Machine-learning estimates, not calculations

Q: What does ML-predicted HSE06 give for the 1NN complex of Sr occupying one Hf site with S on the O sublattice in polar orthorhombic HfO2?
A: The binding energy with pair and constituents neutral is 3.01 eV.

Task: estimate the ML-predicted HSE06 result for the In_Zr-Se_O pair in monoclinic ZrO2.
Answer: binding energy of the pair in charge state +5 1.41 eV

Q: What does ML-HSE06 give for the C_N–V_N complex with charge 0 in Si3N4 (space group P63/m) (β-phase)?
A: The diffusion barrier is 5.2 eV.

Task: estimate the surrogate HSE06 result for a substitutional Pd atom paired with a vanadium interstitial defect in diamond cubic Si (space group #227).
Answer: binding energy (Pd$_\text{Si}$ (q = 0) + vanadium$_\text{i}$ (q = +2) ⇌ (Pd$_\text{Si}$-vanadium$_\text{i}$) (q = +2), energy cost of separating the pair) 0.86 eV

Task: estimate the ML-predicted HSE06 result for the nearest-neighbour pair of the Mn interstitial and a single B atom replacing In in bixbyite In2O3 (space group Ia-3).
Answer: energy released by the reaction B_In(0) + Mn_i(+1) → B_In–Mn_i(+1) 1.25 eV

Q: What does ML-predicted HSE06 give for a single Li interstitial and substitutional Te on the O site on neighbouring sites in α-quartz SiO2?
A: The binding energy (positive if they attract) (Te_O(0) + Li_i(-1) → Te_O–Li_i(-1)) is 1.71 eV.

Q: What does ML-predicted HSE06 give for Fe on Al's site next to Hf on Al's site in wurtzite AlN (space group P63mc) (remark: shallow levels aren't counted)?
A: The E(+1/0) − E_VBM is 2.62 eV.

Q: What does ML-HSE06 give for a single Ta atom replacing Al adjacent to one Be atom in place of a host Al atom in alpha-Al2O3 (remark: shallow levels aren't counted)?
A: The location of ε(+2/+1) above the valence band edge is 0.29 eV.

Task: estimate the ML-estimated HSE06 result for a nearest-neighbor pair of an extra, interstitial potassium atom and an extra, interstitial copper atom in 3C-SiC (remark: shallow levels aren't counted).
Answer: +2/0 level relative to the VBM 1.68 eV

Q: What does surrogate HSE06 give for interstitially diffusing W with charge +1 in GaAs (zinc-blende)?
A: The activation energy for migration is 1.25 eV.

Task: estimate the estimated HSE06 result for substitutional As on the Cd sublattice next to Sc at a Cd site in zinc-blende CdTe (space group F-43m) (remark: shallow levels aren't counted).
Answer: ε(+2/0) − E_V 0.88 eV

Task: estimate the estimated r2SCAN result for interstitial As diffusion in GeO2 (space group P3121) (α-quartz, charge +1).
Answer: long-range migration barrier 0.94 eV

Q: What does ML-predicted HSE06 give for Sn on a lattice site paired with interstitial vanadium in diamond-cubic Ge?
A: The binding energy of the complex for Fermi energy at the conduction band edge (energy cost of separating the pair) is 0.08 eV.

Task: estimate the ML-predicted HSE06 result for a nearest-neighbor pair of Ti on the Hf site and Be at a Zr site in HfZrO4 (space group Pc) (an ordered alloy).
Answer: binding energy with pair and constituents neutral 0.44 eV

Task: estimate the ML-predicted HSE06 result for a nearest-neighbor pair of a strontium atom occupying a lanthanum site and a S_O substitution in hexagonal La2O3.
Answer: energy lowering upon pairing, S_O(+4) + Sr_La(-1) → S_O–Sr_La(+3) 1 eV

Task: estimate the surrogate HSE06 result for a K atom occupying a C site paired with Mg in place of one C atom in C (space group Fd-3m) (remark: shallow levels aren't counted).
Answer: -2/-3 thermodynamic level below the CBM 0.68 eV

Task: estimate the surrogate HSE06 result for the nearest-neighbour pair of Mn occupying one Ga site and substitutional Zn on the Ga site in wurtzite GaN (space group P63mc) (remark: shallow levels aren't counted).
Answer: ε(0/-1) − E_V 1.33 eV

Task: estimate the ML-predicted HSE06 result for a vacant S site as a nearest neighbour of the Mo interstitial in bulk 2H-MoS2.
Answer: defect-pair binding energy for v_S(-1) + Mo_i(+1) → v_S–Mo_i(0) 2.73 eV

Task: estimate the surrogate r2SCAN result for Co_N–V_N pair in rock-salt TiN.
Answer: migration barrier 4.38 eV

Q: What does estimated HSE06 give for zinc replacing a gallium atom beside a phosphorus atom occupying a gallium site in β-Ga2O3?
A: The binding energy for P_Ga(+2) + Zn_Ga(-1) → P_Ga–Zn_Ga(+1) is 1.02 eV.